Machine-learning estimates, not calculations

## 4H-SiC, interstitial Cl atom immediately neighbouring an interstitial F atom
estimated HSE06 results
binding energy (attraction positive) for Cl_i(+1) + F_i(+1) → Cl_i–F_i(+2): 0.62 eV